Ga₃CoPd₂ [#123]; ML-r²SCAN; spectral reflectance R(λ) at 550 nm 43.9 %
SrCoCuAl [#160]; ML-r²SCAN; spectral reflectance R(λ) at 550 nm 54.0 %
ErZrGa₂Rh [#123]; ML-r²SCAN; spectral reflectance R(λ) at 550 nm 52.4 %
Hf₂AgIr [#139]; ML-r²SCAN; spectral reflectance R(λ) at 550 nm 47.9 %
BaMg₂Au [#61]; ML-r²SCAN; spectral reflectance R(λ) at 550 nm 61.1 %
Nb3Al3N [Fd-3m]; ML-r²SCAN; spectral reflectance R(λ) at 550 nm 51.7 %
La₂Ir₂GeSi [#99]; ML-r2SCAN+rVV10; spectral reflectance R(λ) at 550 nm 44.3 %
La6PTe2S3 [C2/m]; ML-r2SCAN+rVV10; spectral reflectance R(λ) at 550 nm 13.8 %
Pt₃AuSb₆ [#166]; ML-r²SCAN; spectral reflectance R(λ) at 550 nm 60.7 %
Ca8PdAu4 [R-3m]; ML-r²SCAN; spectral reflectance R(λ) at 550 nm 69.3 %
Hf₂Co₃Ir₄ [#12]; ML-r²SCAN; spectral reflectance R(λ) at 550 nm 56.7 %
V₅Sb [#65]; ML-r²SCAN; spectral reflectance R(λ) at 550 nm 52.9 %
PrRh2B2C [I4/mmm]; ML-r²SCAN; spectral reflectance R(λ) at 550 nm 49.7 %
Sc₃Se₄ [#139]; ML-r2SCAN+rVV10; spectral reflectance R(λ) at 550 nm 29.5 %
BaLi4In2Ga2Ge5 [Immm]; ML-r²SCAN; spectral reflectance R(λ) at 550 nm 55.9 %
Ni₁₀Tl₃Sb₃ [#189]; ML-r²SCAN; spectral reflectance R(λ) at 550 nm 49.8 %
ScZnCo₂Pd₂ [#150]; ML-r²SCAN; spectral reflectance R(λ) at 550 nm 56.6 %
NaSn [#227]; ML-r²SCAN; spectral reflectance R(λ) at 550 nm 55.2 %
CaCoRuC₂ [#119]; ML-r²SCAN; spectral reflectance R(λ) at 550 nm 40.8 %
BaPd₄ZnAs₂ [#123]; ML-r²SCAN; spectral reflectance R(λ) at 550 nm 50.5 %
Mg₇Zr₂ [#162]; ML-r²SCAN; spectral reflectance R(λ) at 550 nm 68.2 %
Zr₂PdPtAl₂ [#187]; ML-r²SCAN; spectral reflectance R(λ) at 550 nm 54.0 %
ScN₂ [#62]; ML-r²SCAN; spectral reflectance R(λ) at 550 nm 30.4 %
HfZrCo₄Si₄ [#1]; ML-r²SCAN; spectral reflectance R(λ) at 550 nm 45.8 %
Hf₄RuIr₃ [#139]; ML-r²SCAN; spectral reflectance R(λ) at 550 nm 45.5 %
Sr₂CuSn₈ [#62]; ML-r²SCAN; spectral reflectance R(λ) at 550 nm 72.8 %
MnFeIr₄Al₄ [#166]; ML-r²SCAN; spectral reflectance R(λ) at 550 nm 47.6 %
AlCuSb₂ [#129]; ML-r²SCAN; spectral reflectance R(λ) at 550 nm 58.1 %
Ca2La2Bi3Pd6Se2 [Cmm2]; ML-r²SCAN; spectral reflectance R(λ) at 550 nm 43.6 %
KCa₃Hf₆Os₂O₁₁ [#1]; ML-r²SCAN; spectral reflectance R(λ) at 550 nm 26.6 %
YNiAl2 [Cmcm]; ML-r²SCAN; spectral reflectance R(λ) at 550 nm 53.7 %
AgSn [#51]; ML-r²SCAN; spectral reflectance R(λ) at 550 nm 76.4 %